formula  space group  method  cohesive energy with spin-orbit coupling [eV/atom]
Sn3Bi2As6  R3m  ML-r2SCAN+rVV10  2.91
CaZnWTe3  P2_1/m  ML-r2SCAN+rVV10  3.62
Y5GeTe5  C2/m  ML-r2SCAN  4.75
U3YIr2  P2/m  ML-r2SCAN  5.99
IrPd4Zn5  P4/mmm  ML-r2SCAN  3.53
HfZrTa4  F-43m  ML-r2SCAN  6.78
Y2Mg3ScIr2  I4/mmm  ML-r2SCAN  4.29
Cr2V3Al  R-3m  ML-r2SCAN  4.12
ZnPt4CuGe2  P4/mmm  ML-r2SCAN  4.48
Al8Zn4Si3GeP16  I-4  ML-r2SCAN+rVV10  4.03
Ru2SnGa  P4/mmm  ML-r2SCAN  4.73
Mg8Rh2Bi3  Cmmm  ML-r2SCAN  2.53
BiGePaS5  Cc  ML-r2SCAN  4.11
MnRh3Zn12  P4/mmm  ML-r2SCAN  2.61
cobalt arsenide  P4/nmm  ML-r2SCAN+rVV10  4.08
NbRh2  P6/mmm  ML-r2SCAN  6.06